Estimates, from a fitted model

# ML-estimated direct gap [electron volts]; ML-estimated melting point T_m [K]; ML-estimated atomic volume Ω [Å³]; ML-estimated band gap [eV]; ML-estimated bulk modulus K [GPa]
Fe(GeP)3 0.84, 1091, 16.79, 0.78, 92
Al0.23Ga1.77O3 5.31, 1878, 10.40, 5.1, 186
YbGd2O4 2.53, 2416, 15.10, 3.2, 127
Na2MnBr4 [Pnma] 4.37, 744, 28.1, 4.4, 20.8
Zn2GeSe4 2.29, 1233, 23.8, 2.1, 44.7
AgIn0.98Sn0.02O2 2.97, 1626, 14.58, 2.8, 132
BiSeCl 1.74, 804, 27.4, 1.5, 30.0
DyYO3 6.19, 2511, 14.35, 5.6, 153
AgSnAs 0.72, 758, 23.1, 0.41, 58
BaNiTeSe 0.44, 1367, 26.5, 0.31, 39.5
Sb6SnTe10 0.25, 815, 32.0, 0.32, 34.7
Na2PtN2 1.84, 1023, 14.01, 1.0, 64
SrDyAgS3 2.86, 1574, 22.9, 2.6, 60
Cs2AgBiBr1.02I4.98 2.06, 796, 42.1, 2.0, 19.1
SrTmAgSe3 2.44, 1507, 25.0, 2.2, 52
Tl2La2SeS3 2.59, 1459, 28.9, 2.2, 38.8
SnTlISeCl2 2.38, 589, 32.8, 2.2, 16.0
LiBi(WO4)2 3.55, 1301, 12.86, 3.3, 90
AgSbI4 1.77, 566, 37.2, 1.9, 15.7
SbTeBr 1.31, 675, 31.8, 1.4, 22.9
Rb4SeS3 2.70, 824, 36.8, 2.2, 16.0
CsLaCdSe3 3.05, 1361, 33.3, 2.7, 21.8
Ta0.5Hf0.7N0.3O1.5 1.98, 2437, 11.59, 1.5, 229
AlSI 4.10, 951, 30.8, 4.0, 14.0